Estimated by a model fitted to DFT

Formula, Method, Remark, Work of separation [J/m²]
film of Al2O3(100) [C2/m] on RbPrSe2(0001) [R-3m], surrogate r2SCAN+rVV10, -, 0.23
film of Ni(100) [Fm-3m] on HfSe2(0001) [P-3m1], surrogate r2SCAN+rVV10, this method failed a lab check: work of separation, 1.37